Approximate values: calculated results with some random noise added.

Density functional theory with approximate r2SCAN puts the transition level ε(-/3-) measured from the VBM for an Y dopant on a Zr site complexed with a Sr dopant on a Zr site in monoclinic zirconia (No. 14) (remark: the host may rearrange around Sr_Zr–Y_Zr(-1)) at about 1.00 eV.
The value we adopt for the approximate r2SCAN+rVV10 with HSE06 band edges valence band offset ΔE_v (positive if lower in the substrate) of Pnma SrCaGe(001) on P42/mnm SnO2(100) is about 3.52 eV.
Turning to a F dopant on an O site complexed with a F dopant on an O site in anatase (titanium dioxide), the approximate HSE06 association energy (isolated defects minus complex) for neutral pair from neutral constituents amounts to about -0.22 eV.
Approximate r2SCAN+rVV10 predicts the work of separation (WoS) for cubic TmIn3 (100) grown on tetragonal Cr5B3 (112) to be about 2.80 J m⁻².
The entry for F migration by the vacancy mechanism in GeO2 (P42/mnm, rutile, on O's site, paired with a vacancy of O, charge +3) (remark: The guest and the vacancy have formal charges of one sign, so they may repel, and be kept together only by the definition) records the approximate r2SCAN three-dimensional diffusion barrier (upper limit) as about 1.85 eV.
If you need the transition level ε(-/2-) measured from the VBM for B on C's site next to B on Si's site in 4H-SiC (P63mc), approximate HSE06 gives about 1.80 eV.
The approximate r2SCAN+rVV10 with HSE06 band edges data give the E_c − E_F at the interface for monolayer Bi2Te3 on Ag(111) (remark: this method failed a lab check: a barrier's change between two contacts, against spectra) as about -0.70 eV.
We report the approximate r2SCAN three-dimensional diffusion barrier (upper limit) for La diffusing interstitially in alumina (Al2O3) (No. 12, θ-phase, q = +3) as 3.1 eV.
For the energy of segregation to the interface from within AlN for AlN on GaN(0001) with H incorporated interstitially at the interface (2.85 x 10^14 cm^-2), the approximate r2SCAN value is -0.03 eV.
When Al substituting for Ga or In at the In0.25Ga0.75As/GaAs(001) interface (1.56 x 10^14 cm^-2) is treated with approximate HSE06, the energy of segregation to the interface from within GaAs is -0.04 eV.
For a vacancy of As next to a vacancy of In in CuAu-I ordered InGaAs2 (P-4m2, an ordered alloy) (remark: v_In can rearrange into a lower defect), the approximate HSE06 association energy (isolated defects minus complex) for neutral pair from neutral constituents is about 2.08 eV.
The approximate r2SCAN (Ansatz, on VASP's structure) functional places the segregation energy with respect to a bulk site for substitutional P on Si site 1 (2 Ge and 2 Si neighbors) in layer 3 of the a-Ti0.50(Si,Ge)0.50/Si0.5Ge0.5 interface (sample 12) at -0.7 eV.
Note that the approximate HSE06 energy to move the dopant from the silicon interior to the Si0.75Ge0.25 interior for nitrogen occupying Ge or Si lattice sites at the interface of Si0.75Ge0.25 on (001)-oriented silicon (1.69 x 10^14 cm^-2) (remark: another sort of site lies lower; the alloy is an ordered stand-in; a nearly equal site gives another shift) is -0.17 eV.
What does approximate r2SCAN (Ansatz, relaxing) give for the energy of segregation per defect of Ir Σ3(111) GB + C_i (site 1, 2× cell)? -0.79 eV.
For orthorhombic Ag3PS4 (100) on tetragonal HgCdTe2 (001) [zincblende (100)], the valence band offset ΔE_v (positive if lower in the substrate) expected from approximate r2SCAN+rVV10 with HSE06 band edges is about -0.56 eV.
With the approximate r2SCAN functional, the unrelaxed interfacial separation energy per unit area for a crystalline Ru3Ti/a-ZrO2 gate stack, interfacial oxygen 4.5 nm⁻² (remark: a learned potential made the glass) works out to 3.0 J m⁻².
Result for Cd (0001) on a rock salt-structured NaF (110) substrate, approximate r2SCAN+rVV10 with HSE06 band edges level, E_c − E_F at the interface: about 3.6 eV.
For reference, the approximate HSE06 transition level ε(4+/2+) measured down from the CBM for S on O's site in bixbyite In2O3 (Ia-3) (remark: the host may rearrange around S_O(+4); S_O(+4) may not be converged) is 1.2 eV.
